According to ML-DFT (r2SCAN), monoclinic HfNbSi₄ (C2/m) has a highest plasma frequency ωp in any direction of 5.50 eV. At the ML-DFT (r2SCAN) level, Mg2Al (C2/m) shows a highest plasma frequency ωp in any direction of 8.34 eV. According to ML-r²SCAN+rVV10, orthorhombic Sc₄AgBa₃ (Cmmm) has a highest plasma frequency ωp in any direction of 2.17 eV. According to ML-DFT (r2SCAN), tetragonal Zr₂N₅GaB₂ (P4/mbm) has a highest plasma frequency ωp in any direction of 4.00 eV. At the ML-DFT (r2SCAN) level, Fe12SiB5 (Immm) shows a highest plasma frequency ωp in any direction of 3.39 eV. According to ML-DFT (r2SCAN), tetragonal Ca₂PtAu₃Zn₄ (P4̄m2) has a highest plasma frequency ωp in any direction of 5.53 eV. At the ML-DFT (r2SCAN) level, tetragonal Sb₅NbRh₄ (P4/mmm) shows a highest plasma frequency ωp in any direction of 3.91 eV. At the ML-DFT (r2SCAN) level, monoclinic EuMnOSe₂ (C2/m) shows a highest plasma frequency ωp in any direction of 1.73 eV. At the ML-DFT (r2SCAN) level, tetragonal Ba₂CoAl₄Si₂ (I4/mmm) shows a highest plasma frequency ωp in any direction of 3.05 eV. At the ML-DFT (r2SCAN) level, CaYGaCu (P4mm) shows a highest plasma frequency ωp in any direction of 4.75 eV. According to ML-DFT (r2SCAN), rhombohedral Al₄V₂CuBPt₄Se₂₀ (R3m) has a highest plasma frequency ωp in any direction of 0.72 eV. According to ML-DFT (r2SCAN), trigonal Ba₁₈Sc₃Mo₂Pd₈Pt₃ (P3m1) has a highest plasma frequency ωp in any direction of 1.46 eV. According to ML-DFT (r2SCAN), rhombohedral Sc₃Ru₄Sb (R3̄m) has a highest plasma frequency ωp in any direction of 3.98 eV. According to ML-DFT (r2SCAN), Mn2Pt8Al (P4/mmm) has a highest plasma frequency ωp in any direction of 5.04 eV. According to ML-DFT (r2SCAN), monoclinic FeCo₂P₅Pd (Pm) has a highest plasma frequency ωp in any direction of 3.21 eV. At the ML-DFT (r2SCAN) level, tetragonal ThRh₄P₂ (P4₂/mnm) shows a highest plasma frequency ωp in any direction of 4.60 eV. At the ML-DFT (r2SCAN) level, tetragonal Sc₂Nb₃SiSeS₆ (P4/mmm) shows a highest plasma frequency ωp in any direction of 3.82 eV. At the ML-DFT (r2SCAN) level, hexagonal Hf₆VAs₂ (P6̄2m) shows a highest plasma frequency ωp in any direction of 2.42 eV. According to ML-DFT (r2SCAN), tetragonal MoSn₄Ni₅ (P4/mmm) has a highest plasma frequency ωp in any direction of 5.37 eV. At the ML-r²SCAN+rVV10 level, rhombohedral Cs₂Pd₂Sb (R3̄m) shows a highest plasma frequency ωp in any direction of 3.95 eV. At the ML-DFT (r2SCAN) level, Al2In2Ag6Au5 (P3m1) shows a highest plasma frequency ωp in any direction of 6.57 eV. At the ML-DFT (r2SCAN) level, Sc3AgGa12 (P4/mmm) shows a highest plasma frequency ωp in any direction of 5.67 eV. According to ML-DFT (r2SCAN), Chevrel-phase TbMo₆S₈ has a highest plasma frequency ωp in any direction of 2.27 eV. According to ML-DFT (r2SCAN), YCo3As (I4mm) has a highest plasma frequency ωp in any direction of 2.71 eV. At the ML-DFT (r2SCAN) level, tetragonal YTa₂Sb₂ (I4/mmm) shows a highest plasma frequency ωp in any direction of 3.99 eV. At the ML-DFT (r2SCAN) level, tetragonal Ca₄Sn₃Ag (P4/mmm) shows a highest plasma frequency ωp in any direction of 5.40 eV. According to ML-DFT (r2SCAN), LaMg2C2 (P-3m1) has a highest plasma frequency ωp in any direction of 4.61 eV. According to ML-DFT (r2SCAN), hexagonal SrNb₃Ge₂ (P6/mmm) has a highest plasma frequency ωp in any direction of 4.34 eV. At the ML-DFT (r2SCAN) level, Gd2Pt5Ga4 (Fmmm) shows a highest plasma frequency ωp in any direction of 4.47 eV. At the ML-r²SCAN+rVV10 level, rhombohedral palladium(II) selenide (R3̄m) shows a highest plasma frequency ωp in any direction of 6.10 eV. At the ML-DFT (r2SCAN) level, trigonal Zr₈C₇As₂ (P3̄m1) shows a highest plasma frequency ωp in any direction of 3.71 eV. At the ML-DFT (r2SCAN) level, GaNi3 (P21/m) shows a highest plasma frequency ωp in any direction of 4.60 eV.